All results below come from a machine-learned surrogate that estimates what the named method would give; none is a calculation or measurement. Some random noise has been added.

With estimated r2SCAN, the segregation energy per dopant atom for the Pt interstitial at the RhSn/Si(111) interface (remark: an idealized interface) is -2.2 eV.
The estimated r2SCAN number for the solute segregation energy (energy with the dopant at its preferred interface site less that with it in the semiconductor) of one Ag atom in an interstitial position at the buried interface of CaSi-covered SiGe(001) (remark: an idealized interface) is about -1.2 eV.
The estimated r2SCAN result for the segregation energy (energy change on moving the dopant from inside the semiconductor to its most stable interface site) of an interstitial Fe atom at the interface of Si(111) with an overlayer of Mg (remark: an idealized interface) is -1.5 eV.
For N on a host lattice site at the interface between amorphous Ti0.8Si0.2O2 and SiGe(001) (remark: an idealized interface; a learned potential made the glass), the solute segregation energy (energy with the dopant at its preferred interface site less that with it in the semiconductor) expected from estimated r2SCAN is -1.7 eV.
